Calculated results with some random noise added

Calculations on the Si-O pair (Si<sub>As</sub>–O<sub>As</sub>) in GaAs with approximate HSE (remark: the host may rearrange around O_As–Si_As(-2)) yield a transition level ε(0/-2) measured from the VBM of 1.14 eV. Calculations on Ag interstitial migration in InGaAs<sub>2</sub> [P-4m2, tetragonal] (ordered zinc-blende, q = +1) with approximate r²SCAN yield a migration energy (E<sub>m</sub>) for three-dimensional transport of 0.23 eV. Calculations on Si interstitial migration in Al<sub>2</sub>O<sub>3</sub> [R-3c, rhombohedral] (corundum, q = 0) with approximate HSE yield a migration energy in the (0 0 1) plane of 2.12 eV. With approximate r²SCAN, we obtain for P migration by the interstitial mechanism in ZrSiO4 [I41/amd] (zircon-type, charge +5) (remark: r2SCAN's barrier changed by -0.30 eV from the smaller supercell to the larger, so it may not be converged in the cell's size; In r2SCAN a form with the displaced host atom further from the guest, or the host further rearranged, lies up to 0.6 eV below the lowest compact form) an E<sub>mig</sub> along [0 0 1] of 1.38 eV. With approximate HSE, we obtain for diffusion of the Sb<sub>Si</sub>-v<sub>Si</sub> complex in SiC [F-43m, cubic] (3C, q = 0, unpaired electrons: 1) a migration energy (E<sub>m</sub>) for three-dimensional transport of 4.82 eV. Calculations on the Ca-As pair (Ca<sub>Ga</sub>–As<sub>N</sub>) in GaN with approximate HSE (remark: As_N–Ca_Ga can rearrange into a lower defect) yield an association energy for As<sub>N</sub>[+1] + Ca<sub>Ga</sub>[0] → (As<sub>N</sub>–Ca<sub>Ga</sub>)[+1] (energy cost of separating the pair) of 0.87 eV. With approximate HSE, we obtain for Al on Y's site next to Ca on Y's site in cubic Y2O3 [Ia-3] an association energy for Al<sub>Y</sub>[0] + Ca<sub>Y</sub>[-1] → (Al<sub>Y</sub>–Ca<sub>Y</sub>)[-1] (energy cost of separating the pair) of -0.38 eV. Calculations on diffusion of the N<sub>C</sub>-v<sub>C</sub> complex in TiC [Fm-3m, cubic] (rock-salt) with approximate r²SCAN yield a migration energy (E<sub>m</sub>) for three-dimensional transport of 3.84 eV. With approximate HSE, we obtain for the H-vacancy pair (H<sub>i</sub>–v<sub>Al</sub>) in rhombohedral perovskite LaAlO<sub>3</sub> (remark: the host may rearrange around v_Al–H_i(+1); the host may rearrange around v_Al–H_i(0)) a transition level ε(+1/0) measured from the VBM of 0.12 eV. With approximate HSE, we obtain for the Ga-B pair (Ga<sub>Si</sub>–B<sub>Si</sub>) in Si an association energy for B<sub>Si</sub>[-1] + Ga<sub>Si</sub>[-1] + 2 h⁺ → (B<sub>Si</sub>–Ga<sub>Si</sub>)[0] (energy cost of separating the pair) of 0.16 eV. Calculations on the Si-N pair (Si<sub>In</sub>–N<sub>O</sub>) in bixbyite In<sub>2</sub>O<sub>3</sub> [Ia-3, cubic] with approximate HSE (remark: the host may rearrange around N_O–Si_In(+2)) yield a transition level ε(+2/0) measured from the VBM of 2.18 eV. Calculations on Ni migration by the interstitial mechanism in ZnSe [F-43m] (zinc-blende, charge 0) with approximate HSE yield a migration energy (E<sub>m</sub>) for three-dimensional transport of 0.75 eV. With approximate HSE, we obtain for the N-N pair (N<sub>O</sub>–N<sub>O</sub>) in InGaZnO<sub>4</sub> [P2/m, monoclinic] (atomically ordered alloy) (remark: N_O–N_O(+4) can rearrange into a lower defect; N_O–N_O(+4) may not be converged; N_O–N_O(+3) may not be converged) a transition level ε(+4/+3) measured from the VBM of 1.25 eV. With approximate HSE, we obtain for the Mg-C pair (Mg<sub>B</sub>–C<sub>B</sub>) in c-BN an association energy for C<sub>B</sub>[+1] + Mg<sub>B</sub>[-1] → (C<sub>B</sub>–Mg<sub>B</sub>)[0] (energy cost of separating the pair) of 0.82 eV. With approximate HSE, we obtain for Mo migration by the interstitial mechanism in ZrO2 [P21/c] (monoclinic, charge +2, unpaired electrons: 2) (remark: In HSE06 the form with 0 unpaired electrons is 0.13 eV lower, and its own barrier is 3.35 eV) an E<sub>mig</sub> along [1 0 1] of 2.82 eV. Calculations on the vacancy-Y pair (v<sub>O</sub>–Y<sub>Hf</sub>) in HfZrO<sub>4</sub> [Pc, monoclinic] (atomically ordered alloy) with approximate HSE yield a transition level ε(+1/0) measured from the VBM of 3.99 eV. With approximate HSE, we obtain for the Si-Ga pair (Si<sub>Ge</sub>–Ga<sub>Ge</sub>) in tetragonal GeO<sub>2</sub> an association energy for Ga<sub>Ge</sub>[0] + Si<sub>Ge</sub>[0] + h⁺ → (Ga<sub>Ge</sub>–Si<sub>Ge</sub>)[+1] (energy cost of separating the pair) of 0.27 eV. With approximate HSE, we obtain for the Li-Li pair (Li<sub>Al</sub>–Li<sub>Al</sub>) in AlN (remark: Li_Al–Li_Al can rearrange into a lower defect) a transition level ε(-1/-2) measured from the VBM of 1.3 eV. With approximate HSE, we obtain for the Y-Y pair (Y<sub>Ti</sub>–Y<sub>Ti</sub>) in anatase TiO<sub>2</sub> (remark: the host may rearrange around Y_Ti–Y_Ti(+2); the host may rearrange around Y_Ti–Y_Ti(+1)) a transition level ε(+2/+1) measured from the VBM of 0.49 eV. Calculations on the Ti-N pair (Ti<sub>Hf</sub>–N<sub>O</sub>) in HfO<sub>2</sub> [Pca2<sub>1</sub>, orthorhombic] with approximate HSE yield a transition level ε(-2/-3) measured from the VBM of 5.54 eV. Calculations on the vacancy-Mg pair (v<sub>O</sub>–Mg<sub>Ga</sub>) in beta-Ga<sub>2</sub>O<sub>3</sub> [C2/m, monoclinic] with approximate HSE yield an association energy for neutral defects (energy cost of separating the pair) of 2.27 eV. Calculations on Co interstitial migration in Si<sub>2</sub>N<sub>2</sub>O [Cmc2<sub>1</sub>, orthorhombic] (orthorhombic, q = 0, unpaired electrons: 1) with approximate r²SCAN yield an E<sub>mig</sub> along [0 0 1] of 0.9 eV. Calculations on the H-Na pair (H<sub>i</sub>–Na<sub>Mg</sub>) in MgO with approximate HSE yield an association energy for E<sub>F</sub> = E<sub>v</sub> + E<sub>g</sub>/2 (energy cost of separating the pair) of 0.84 eV. Calculations on the C-B pair (C<sub>N</sub>–B<sub>Si</sub>) in β-Si<sub>3</sub>N<sub>4</sub> [P6<sub>3</sub>/m, hexagonal] with approximate HSE yield a transition level ε(-1/-2) measured from the VBM of 3.11 eV.